ZnS0.125Se0.875/ZnS0.25Se0.75 on GaAs(110); ML-HSE06+SOC (remark: this method failed a lab check); barrier height for electrons going from the first layer to the second layer: 0.0 eV
InP/In<sub>0.125</sub>Al<sub>0.875</sub>As interface, (110) orientation, at the in-plane lattice constant of InP; ML-HSE06+SOC (remark: this method failed a lab check); barrier height for electrons going from the first layer to the second layer: 0.5 eV
In0.5625Ga0.4375As0.0625Sb0.9375/Al0.375Ga0.625As0.3125Sb0.6875 on InP(110); ML-HSE06+SOC (remark: this method failed a lab check); barrier height for electrons going from the first layer to the second layer: 0.5 eV
Al<sub>0.9375</sub>Ga<sub>0.0625</sub>P/In<sub>0.4375</sub>Al<sub>0.5625</sub>As<sub>0.4375</sub>P<sub>0.5625</sub> interface, (001) orientation, at the in-plane lattice constant of AlP<sub>0.9375</sub>Sb<sub>0.0625</sub>; ML-HSE06+SOC (remark: this method failed a lab check); barrier height for electrons going from the first layer to the second layer: 0.2 eV